These calculated values have been blurred a little, so none is exact.

Using approximate DFT-r2SCAN, we find that the migration barrier (in all three dimensions) for interstitial F diffusion in ordered Si0.5Ge0.5 (F-43m, ordered zinc-blende, q = -1) is about 1.08 eV.
Note on an Au–Te defect pair (Au_{Si}–Te_{Si}) in diamond cubic Si (Fd-3m): transition level below conduction band (0/-1) with approximate DFT-HSE06 is 0.65 eV.
[approximate r2SCAN+rVV10 with HSE06 band edges] The hole barrier for a hexagonal Ru(10-10)/chalcopyrite CuBS2(110) stack (remark: this method failed a lab check: a barrier's change between two metals on one substrate) is 1.39 eV.
According to approximate DFT-HSE06, the binding energy (positive if they attract) (between neutral defects) for a F–Y defect pair (F_{O}–Y_{Al}) in α-Al2O3 equals 0.85 eV.
Here the binding energy (positive if they attract) (between neutral defects) for N on O's site next to a vacancy of La in rhombohedral LaAlO3 (R-3c) (remark: the host may rearrange around N_O–v_La(0)) is given by approximate DFT-HSE06 as 4.1 eV.
Note that the approximate DFT-r2SCAN free energy of segregation to grain boundaries for the W impurity in HCP Co at T = 400 K is about -0.04 eV.
